ML-GGA-PBEsol predicts that rhombohedral La<sub>4</sub>Ta<sub>2</sub>Sn<sub>3</sub>As<sub>2</sub> in R-3m has an estimated E<sub>g</sub> of 0.00 eV. ML-HSE06 gives tetragonal CaPb<sub>4</sub>S<sub>5</sub> in I4/mmm an estimated E<sub>g</sub> of 1.19 eV.